Predictions of a model fitted to DFT for materials that may not exist:

With ML-r²SCAN, we obtain for SrCaGd2O6 in Cmcm a r2SCAN-calculated ε_inf of 3.9. Calculations on Y6HgSi2S14 in P3 with ML-r²SCAN yield an electronic dielectric constant of 6.8. Calculations on Sr2GaNbO6 in C2/m with ML-r²SCAN yield an electronic dielectric constant of 4.4. Calculations on BaLaSbO5 in P21 with ML-HSE yield an electronic dielectric constant of 3.6. Calculations on KBa2GaO4 in Pnma with ML-r²SCAN yield an electronic dielectric constant of 3.5. With ML-r²SCAN, we obtain for SrAlSiN3 in Pmc21 a r2SCAN-calculated ε_inf of 4.6. Calculations on BiAsSe3 in P21/m with ML-r2SCAN and r2SCAN+rVV10 yield an electronic dielectric constant of 17. Calculations on NaTlO2 in R-3m with ML-r²SCAN yield a r2SCAN-calculated ε_inf of 4.7. Calculations on Li4Er2Sn2Se4S5 in P-1 with ML-r²SCAN yield an electronic dielectric constant of 5.6. Calculations on ZnGe14N18 in R-3 with ML-r²SCAN yield an electronic dielectric constant of 5.3. Calculations on YMgAlGePO8 in P1 with ML-r²SCAN yield an electronic dielectric constant of 3.3. With ML-r²SCAN, we obtain for Ac2WO6 in C2/c an electronic dielectric constant of 4.2. With ML-r2SCAN and r2SCAN+rVV10, we obtain for Mg2Ge2As3P in C2 an electronic dielectric constant of 10. Calculations on S2GeF6 in P-1 with ML-r²SCAN yield an electronic dielectric constant of 2.4. With ML-HSE, we obtain for CsSc5S8 in C2/m an electronic dielectric constant of 5.7. Calculations on Na5Mg2W2O4F13 in R3m with ML-HSE yield an electronic dielectric constant of 2.2.